N-terminated diamond (001) contacted by MoNi3; ML-r2SCAN; interfacial energy γ 3.4 J m-2
MoO2Cl2 (Fmm2); ML-r2SCAN+rVV10, averaged at 300 K; direction-averaged hole mass 2.8 m_0
a-Ta0.8Ba0.2O2.2 on top of 1L WS2; ML-r2SCAN with hybrid band edges (remark: a learned potential made the glass; this method failed a lab check); conduction-band offset (Ta0.8Ba0.2O2.2 minus WS2) 1.3 eV
BaYSe2 (R3m), (11-23) face; ML-r2SCAN+rVV10; work function 2.4 eV
Sr8Ga11 (P-6m2), (11-20) face; ML-r2SCAN; work function 2.8 eV
4H-SiC (0001) contacted by PdSn4; ML-r2SCAN with HSE06 band edges (remark: this method failed a lab check); n-type Schottky barrier 1.4 eV
I4/mmm NbPd3(001) on Fm-3m Na2Se(110); ML-r2SCAN+rVV10 with HSE06 band edges (remark: this method failed a lab check); n-type Schottky barrier 0.3 eV
LiTlY2S4 (Cmcm); ML-r2SCAN+rVV10; effective mass of electrons 0.7 m_0